Crystal & Symmetry & Case & Method & Energy cost of swapping two nearby atoms [eV] \\
\hline
LaSc5N6 & C2/m & Sc and La on each other's sites, charge: 0 & ML-r2SCAN meta-GGA & -0.37 \\
BiMg2InO6 & R3 & O and Mg on each other's sites, charge: 0 & ML-r2SCAN meta-GGA & 6.95 \\